Estimates from a network trained on simulations for possibly hypothetical materials (not calculations)

[ML-r2SCAN+rVV10] AlIBr2 in #151 (remark: without LO-TO splitting): highest zone-center phonon = 391 cm⁻¹
[ML-r2SCAN+rVV10] monolayer InSe on TiN(110): unrelaxed work of separation = 2.4 J/m²